Machine-learning estimates, not calculations

According to ML-estimated r2SCAN+rVV10, an I-42d ZnSnAs2(110)/Fm-3m K2SnCl6(110) stack has a work of interfacial separation of 0.25 J/m2. At the ML-estimated r2SCAN+rVV10 level, a P6_3/mcm Mn5Ge3(10-10)/F-43m NiMnSb(110) stack shows a work of interfacial separation of 2.41 J/m2. According to ML-estimated r2SCAN+rVV10, P-3m1 TiTe2(0001) on I4/mmm Ca4P2O(110) (remark: this method failed a lab check: work of separation) has a work of interfacial separation of 0.54 J/m2. According to ML-estimated r2SCAN+rVV10, a R-3 CaSnO3(01-12)/Imma Zn2SnO4(101) [spinel (111)] stack has a work of interfacial separation of 1.72 J/m2.